Values estimated by a neural network for possibly hypothetical materials.

| Compound | System | Functional | Remark | Formation energy with Fermi level in mid gap [eV] |
|---|---|---|---|---|
| ullmannite-type BiIrS | Se substitutional on S (Se_S), in the growth that favours it most | ML-r2SCAN with HSE06 band edges | further charges may be stable | 0.11 |